Estimated by a model fitted to DFT

We ran surrogate HSE06 on a Mg_Ca substitution next to a N_i interstitial in alpha-CaF2 and found that its Fermi-level-dependent binding energy at mid-gap is 0.38 eV. When C on Ga's site next to Mo on Ga's site in alpha-GaN is calculated with surrogate HSE06, the neutral complex dissociation energy is 0.87 eV. When C in place of one N atom paired with Y in place of one B atom in zinc-blende BN is calculated with ML-estimated HSE06 (remark: shallow levels aren't counted), the 0/-1 ionization level above the VBM is 2.15 eV. When the Ca_Ge substitutional defect with a single Si atom replacing Ge as its nearest neighbour in α-quartz GeO2 (P3121) is calculated with surrogate HSE06, the complex binding energy for total charge 0 is 0.57 eV. We ran surrogate r2SCAN on mobile interstitial B, q = +1 in WSe2 (P63/mmc) (bulk 2H) and found that its diffusion barrier is 1.04 eV. When an interstitial K atom and one O atom in place of a host C atom on neighbouring sites in cubic diamond (C) is calculated with ML-estimated HSE06 (remark: shallow levels aren't counted), the (0/-1) level measured from the valence band maximum is 3.48 eV. We ran ML-HSE06 on P on Te's site next to Sn on Zn's site in zinc-blende ZnTe and found that its charge-conserving binding energy for P_Te(-1) + Sn_Zn(0) → P_Te–Sn_Zn(-1) is 0.3 eV. When Sc on Hf's site next to interstitial Mn in monoclinic HfO2 is calculated with estimated HSE06 (remark: shallow levels aren't counted), the ε(+2/+1) − E_V is 2.26 eV.